## monoclinic CaLi₃Ni₂O₁₂Sr₂ in P2₁/c, monoclinic
ML-r2SCAN+U results
bulk modulus B_0: 95 GPa

## monoclinic Se₄TaW in Pm, monoclinic
ML-r2SCAN+rVV10 results
bulk modulus B_0: 51.0 GPa

## monoclinic AlHoPt in C2, monoclinic
ML-DFT-r2SCAN results
bulk modulus B_0: 118 GPa

## monoclinic Bi₃Ca₈Sb₃ in C2, monoclinic
ML-r2SCAN+rVV10 results
bulk modulus B_0: 39.0 GPa

## rhombohedral Ca₅O₁₂P₃ in R32, rhombohedral
ML-DFT-r2SCAN results
bulk modulus B_0: 87 GPa

## orthorhombic Pd₃Sb₄U₃ in Pbcn, orthorhombic
ML-DFT-r2SCAN results
bulk modulus B_0: 90 GPa

## hexagonal Mn₃Rb₁₀S₄Te₁₂ in P6₃/mmc, hexagonal
ML-r2SCAN+rVV10 results
bulk modulus B_0: 17.6 GPa

## orthorhombic AsCsS₅Se in Pmn2₁, orthorhombic
ML-r2SCAN+rVV10 results
bulk modulus B_0: 12.3 GPa